Calculated results with some random noise added

According to approximate HSE06 hybrid DFT, B on Si's site next to In on Si's site in diamond cubic Si [Fd-3m] has a pairing energy (isolated defects minus complex) for B$_{Si}$′ + In$_{Si}$′ ⇌ (B$_{Si}$–In$_{Si}$)′′ of 0.22 eV.
At the approximate HSE06 hybrid DFT level, a Ti$_{Hf}$-N$_{O}$ pair in hafnium(IV) oxide [No. 29] (remark: the host may rearrange around N_O–Ti_Hf(+5)) shows a (5+/3+) defect level below the bottom of the conduction band of 4.75 eV.
According to approximate HSE06 hybrid DFT, a H$_{i}$-Hf$_{Zr}$ pair in monoclinic zirconium(IV) oxide [No. 14] has a pairing energy (isolated defects minus complex) for Hf$_{Zr}^{×}$ + H$_{i}$′ ⇌ (Hf$_{Zr}$–H$_{i}$)′ of 0.11 eV.
At the approximate HSE06 hybrid DFT level, F on O's site next to Ga on Al's site in α-Al2O3 [R-3c] shows a pairing energy (isolated defects minus complex) for F$_{O}^{•}$ + Ga$_{Al}^{×}$ ⇌ (F$_{O}$–Ga$_{Al}$)$^{•}$ of 0.02 eV.